{"formula": "Rb3LaRh2O6", "sg": "P-3m1", "xc": "ML-DFT-r2SCAN", "estimated band gap E_g [eV]": 1.53}
{"formula": "Zn2CdBiP", "sg": "P21/m", "xc": "ML-r2SCAN+rVV10", "estimated band gap E_g [eV]": 0.00}
{"formula": "Al12In3Te4IrRh17", "sg": "C2/m", "xc": "ML-DFT-r2SCAN", "estimated band gap E_g [eV]": 0.00}
{"formula": "Zr5MgIn3", "sg": "P63/mcm", "xc": "ML-DFT-r2SCAN", "estimated band gap E_g [eV]": 0.00}
{"formula": "Sr4MgZn2Ge6B6", "sg": "Pmmn", "xc": "ML-DFT-r2SCAN", "estimated band gap E_g [eV]": 0.00}
{"formula": "C14H10FeN6S2", "sg": "P-1", "xc": "ML-r2SCAN+rVV10", "estimated band gap E_g [eV]": 1.01}
{"formula": "TlSbH2F8", "sg": "Pm", "xc": "ML-TASK", "estimated band gap E_g [eV]": 5.80}
{"formula": "Sr3In2Sn5Ir2Rh3", "sg": "Pnma", "xc": "ML-DFT-r2SCAN", "estimated band gap E_g [eV]": 0.00}
{"formula": "KRb3Cr2V2Cl10F2", "sg": "P1", "xc": "ML-DFT-r2SCAN", "estimated band gap E_g [eV]": 1.00}
{"formula": "La2RhAuZn", "sg": "P21/m", "xc": "ML-DFT-r2SCAN", "estimated band gap E_g [eV]": 0.00}
{"formula": "Na2SrMnV2O8", "sg": "P21/c", "xc": "ML-r2SCAN+U", "estimated band gap E_g [eV]": 2.55}
{"formula": "ZnGaCrO4", "sg": "P3m1", "xc": "ML-r2SCAN+U", "estimated band gap E_g [eV]": 2.47}
{"formula": "Sn2Bi2Pt2Se7", "sg": "P-4m2", "xc": "ML-r2SCAN+rVV10", "estimated band gap E_g [eV]": 0.00}
{"formula": "LaGaAl2", "sg": "P4/n", "xc": "ML-DFT-r2SCAN", "estimated band gap E_g [eV]": 0.00}
{"formula": "Sr2Ca2CoAgSb4Ir3", "sg": "P3", "xc": "ML-DFT-r2SCAN", "estimated band gap E_g [eV]": 0.00}
{"formula": "MgAu2Al", "sg": "P4/mmm", "xc": "ML-DFT-r2SCAN", "estimated band gap E_g [eV]": 0.00}